ML estimates for known or invented materials

crystal & space group & theory & result \\
\hline
Cu$_3$Se$_2$F$_2$ & P2$_1$/c & ML-DFT (r2SCAN) & magnetic moment 0.000 μB per atom \\
AgTcO$_4$(001)/Na$_2$Se(111) stack, fit 2 & - & ML-r2SCAN+rVV10 & interfacial dipole shift 1.67 eV \\
Ga$_2$CuFe$_3$ & P-3m1 & ML-DFT (r2SCAN) & modulus of hydrostatic compression 144 GPa \\
V$_2$TbLi$_2$RbO$_8$ & P-3m1 & ML-DFT (r2SCAN) & birefringence δ 0.048 \\
TiZn$_3$O$_5$ & Pmma & ML-DFT (r2SCAN) & density 5.48 g/cm^3 \\
GaCu$_2$IrZr$_4$ & R-3m & ML-DFT (r2SCAN) & C$_{11}$ 201 GPa \\
Bi$_2$HgMgSe$_5$ & C2/m & ML-r2SCAN+rVV10 & valence-band density-of-states effective mass 1.10 m_e \\
Ga$_3$Y$_4$ErLa$_2$ & P-4m2 & ML-DFT (r2SCAN) & absorptive part of the interband relative permittivity at 2 eV 20.2 \\
SiCuAu & I4mm & ML-DFT (r2SCAN) & modulus of hydrostatic compression 135 GPa \\
Y2RhPtC & P4/mmm & ML-DFT (r2SCAN) & cohesive energy E$_c$ including the spin-orbit interaction 6.07 eV atom⁻¹ \\
Ag$_3$UHg & Immm & ML-DFT (r2SCAN) & magnitude of the spin polarisation of the Fermi-level density of states 0.2 % \\
Au$_6$NbGe & P4/mmm & ML-DFT (r2SCAN) & electrical resistivity times electron mean free path (ρ·λ) for transport along the best axis 15.4 ×10⁻¹⁶ Ω m² \\